Surrogate-model predictions (not calculations)

We ran ML-DFT (r2SCAN) on Ba2Sc3Zn4Te3F17 (C2/m, #12) and found that its Debye temperature ΘD based on the mean phonon frequency ⟨ω⟩ is 438 K.
When V4CrAuS8 (C2) is calculated with ML-DFT (r2SCAN), the Debye temperature ΘD based on the mean phonon frequency ⟨ω⟩ is 467 K.
We ran ML-DFT (r2SCAN) on F2Zn2Se (P-3m1) and found that its Debye temperature ΘD based on the mean phonon frequency ⟨ω⟩ is 364 K.
When Ir2Ga (Pnma) is calculated with ML-DFT (r2SCAN), the Debye temperature ΘD based on the mean phonon frequency ⟨ω⟩ is 283 K.
We ran ML-r²SCAN+U on Mg6CoO8 (Fm-3m) and found that its Debye temperature ΘD based on the mean phonon frequency ⟨ω⟩ is 797 K.
When Au2MgSnTe2S2 (P4mm, #99) is calculated with ML-r²SCAN+rVV10, the Debye temperature ΘD based on the mean phonon frequency ⟨ω⟩ is 273 K.
We ran ML-r²SCAN+rVV10 on H2SeS4 (C2/m, #12) and found that its Debye temperature ΘD based on the mean phonon frequency ⟨ω⟩ is 932 K.
We ran ML-r²SCAN+rVV10 on Al4ZnTe2AsSe6 (R3m, #160) and found that its Debye temperature ΘD based on the mean phonon frequency ⟨ω⟩ is 340 K.
We ran ML-r²SCAN+U on Ba4HfTi2CoO11 (C2, #5) and found that its Debye temperature ΘD based on the mean phonon frequency ⟨ω⟩ is 566 K.
We ran ML-DFT (r2SCAN) on Ca4Ga6O12Te (I-43m, #217) and found that its Debye temperature ΘD based on the mean phonon frequency ⟨ω⟩ is 649 K.
When Ba4Se3Te (R-3m, #166) is calculated with ML-r²SCAN+rVV10, the Debye temperature ΘD based on the mean phonon frequency ⟨ω⟩ is 179 K.
When KLi7I7Br (I-4, #82) is calculated with ML-r²SCAN+rVV10, the Debye temperature ΘD based on the mean phonon frequency ⟨ω⟩ is 297 K.
We ran ML-r²SCAN+rVV10 on CuNiS2 (R3m, #160) and found that its Debye temperature ΘD based on the mean phonon frequency ⟨ω⟩ is 417 K.
We ran ML-DFT (r2SCAN) on BaYTe2 (R3m, #160) and found that its Debye temperature ΘD based on the mean phonon frequency ⟨ω⟩ is 183 K.
When MgBeTe2 (Pna2_1, #33) is calculated with ML-DFT (r2SCAN), the Debye temperature ΘD based on the mean phonon frequency ⟨ω⟩ is 407 K.
When AgHg2AlS4 (I-42m, #121) is calculated with ML-DFT (r2SCAN), the Debye temperature ΘD based on the mean phonon frequency ⟨ω⟩ is 357 K.
We ran ML-DFT (r2SCAN) on TiVCAs (P-6m2, #187) and found that its Debye temperature ΘD based on the mean phonon frequency ⟨ω⟩ is 624 K.
When ZrFe2Si7C3 (Fm-3m, #225) is calculated with ML-DFT (r2SCAN), the Debye temperature ΘD based on the mean phonon frequency ⟨ω⟩ is 739 K.
We ran ML-DFT (r2SCAN) on BaMoO4 (P21/c) and found that its Debye temperature ΘD based on the mean phonon frequency ⟨ω⟩ is 653 K.
When Hf7TiO16 (P-4m2, #115) is calculated with ML-DFT (r2SCAN), the Debye temperature ΘD based on the mean phonon frequency ⟨ω⟩ is 701 K.
We ran ML-r²SCAN+rVV10 on Sr4Se3Te (R-3m) and found that its Debye temperature ΘD based on the mean phonon frequency ⟨ω⟩ is 219 K.
When GeScO5 (C2/c) is calculated with ML-DFT (r2SCAN), the Debye temperature ΘD based on the mean phonon frequency ⟨ω⟩ is 756 K.
When BaB2Ti3O10 (P2_1/m, #11) is calculated with ML-DFT (r2SCAN), the Debye temperature ΘD based on the mean phonon frequency ⟨ω⟩ is 902 K.
We ran ML-r²SCAN+rVV10 on Cs3GaS3 (P2_1/c, #14) and found that its Debye temperature ΘD based on the mean phonon frequency ⟨ω⟩ is 257 K.